* Al$_{0.125}$Ga$_{0.875}$Sb/In$_{0.25}$Al$_{0.5625}$Ga$_{0.1875}$As$_{0.25}$Sb$_{0.75}$ (substrate: In$_{0.875}$Al$_{0.125}$As(001)): ML-HSE06 + spin-orbit coupling (remark: this method failed a lab check) valence band offset E$_{v}$(Al$_{0.125}$Ga$_{0.875}$Sb) − E$_{v}$(In$_{0.25}$Al$_{0.5625}$Ga$_{0.1875}$As$_{0.25}$Sb$_{0.75}$) 0.30 eV
* In$_{0.5625}$Al$_{0.4375}$As$_{0.1875}$P$_{0.75}$Sb$_{0.0625}$/In$_{0.375}$Al$_{0.625}$P (substrate: GaAs(001)): ML-HSE06 + spin-orbit coupling (remark: this method failed a lab check) valence band offset E$_{v}$(In$_{0.5625}$Al$_{0.4375}$As$_{0.1875}$P$_{0.75}$Sb$_{0.0625}$) − E$_{v}$(In$_{0.375}$Al$_{0.625}$P) 0.51 eV
* Si$_{0.875}$Ge$_{0.125}$/AlAs$_{0.875}$Sb$_{0.125}$ (substrate: In$_{0.625}$Al$_{0.375}$As(001)): ML-HSE06 + spin-orbit coupling (remark: this method failed a lab check) valence band offset E$_{v}$(Si$_{0.875}$Ge$_{0.125}$) − E$_{v}$(AlAs$_{0.875}$Sb$_{0.125}$) 0.41 eV
* Al$_{0.0625}$Ga$_{0.9375}$As$_{0.1875}$Sb$_{0.8125}$/In$_{0.875}$Al$_{0.125}$As$_{0.9375}$Sb$_{0.0625}$ (substrate: GaSb(001)): ML-HSE06 + spin-orbit coupling (remark: this method failed a lab check) valence band offset E$_{v}$(Al$_{0.0625}$Ga$_{0.9375}$As$_{0.1875}$Sb$_{0.8125}$) − E$_{v}$(In$_{0.875}$Al$_{0.125}$As$_{0.9375}$Sb$_{0.0625}$) 0.49 eV
* Zn$_{0.5625}$Cd$_{0.4375}$Se/GaAs$_{0.875}$P$_{0.125}$ (substrate: GaP$_{0.9375}$Sb$_{0.0625}$(001)): ML-HSE06 + spin-orbit coupling (remark: this method failed a lab check) valence band offset E$_{v}$(Zn$_{0.5625}$Cd$_{0.4375}$Se) − E$_{v}$(GaAs$_{0.875}$P$_{0.125}$) -0.70 eV
* In$_{0.3125}$Al$_{0.6875}$As$_{0.6875}$Sb$_{0.3125}$/Al$_{0.5625}$Ga$_{0.4375}$Sb (substrate: ZnS$_{0.5}$Te$_{0.5}$(110)): ML-HSE06 + spin-orbit coupling (remark: this method failed a lab check) valence band offset E$_{v}$(In$_{0.3125}$Al$_{0.6875}$As$_{0.6875}$Sb$_{0.3125}$) − E$_{v}$(Al$_{0.5625}$Ga$_{0.4375}$Sb) -0.64 eV
* Si0.25Ge0.75/Si0.40625Ge0.59375 on Si0.75Ge0.25(001): ML-HSE06 + spin-orbit coupling (remark: this method failed a lab check) valence band offset E$_{v}$(Si$_{0.25}$Ge$_{0.75}$) − E$_{v}$(Si$_{0.40625}$Ge$_{0.59375}$) 0.17 eV
* Zn$_{0.375}$Cd$_{0.625}$Se/InAs (substrate: InAs(001)): ML-HSE06 + spin-orbit coupling (remark: this method failed a lab check) valence band offset E$_{v}$(Zn$_{0.375}$Cd$_{0.625}$Se) − E$_{v}$(InAs) -0.69 eV